* Ru6Si in Amm2: ML-r²SCAN cohesive energy 6.15 eV/atom